Machine-learning estimates, not calculations

ML-estimated DFT-HSE06 predicts that the Fe–P complex (Fe<sub>i</sub>–P<sub>Zr</sub>) in monoclinic zirconium(IV) oxide has a complex binding energy (positive means attraction) for P<sub>Zr</sub><sup>1-</sup> + Fe<sub>i</sub><sup>0</sup> → (P<sub>Zr</sub>–Fe<sub>i</sub>)<sup>1-</sup> of 1.36 eV.
estimated DFT-HSE06 predicts that Hf on O's site next to a vacancy of O in monoclinic HfO2 (P21/c) has a complex binding energy (positive means attraction) for n-type limit, E<sub>F</sub> = E<sub>c</sub> of 1.44 eV.
ML-predicted DFT-HSE06 predicts that Be on Ga's site next to Na on Ga's site in wurtzite GaN (P63mc) has a complex binding energy (positive means attraction) for neutral pair from neutral constituents of 1.23 eV.
estimated DFT-HSE06 gives In on Si's site next to Nb on Si's site in Si2N2O (Cmc21) a complex binding energy (positive means attraction) for In<sub>Si</sub><sup>1-</sup> + Nb<sub>Si</sub><sup>1-</sup> → (In<sub>Si</sub>–Nb<sub>Si</sub>)<sup>2-</sup> of -0.47 eV.
ML-predicted DFT-HSE06 predicts that the N–K complex (N<sub>O</sub>–K<sub>Mg</sub>) in B1 magnesium monoxide has a complex binding energy (positive means attraction) for K<sub>Mg</sub><sup>1+</sup> + N<sub>O</sub><sup>3+</sup> → (K<sub>Mg</sub>–N<sub>O</sub>)<sup>4+</sup> of 2.58 eV.
ML-DFT-HSE06 gives the vacancy–Sn complex (V<sub>N</sub>–Sn<sub>Si</sub>) in beta-trisilicon tetranitride (P6<sub>3</sub>/m) a complex binding energy (positive means attraction) for p-type limit, E<sub>F</sub> = E<sub>v</sub> of 0.86 eV.
estimated DFT-HSE06 gives interstitial C next to interstitial H in alpha-Al2O3 (R-3c) a complex binding energy (positive means attraction) for E<sub>F</sub> = E<sub>v</sub> + E<sub>g</sub>/2 of 1.36 eV.
ML-predicted DFT-HSE06 gives C on Ge's site next to interstitial Cl in rutile GeO2 (P42/mnm) a complex binding energy (positive means attraction) for neutral pair from neutral constituents of 1.76 eV.